monoclinic lanthanum hafnium zirconium nitride (La3Hf14Zr3N8) (space group C2/m, monoclinic) by ML-DFT (r2SCAN) → ρ(300 K) 82 μΩ·cm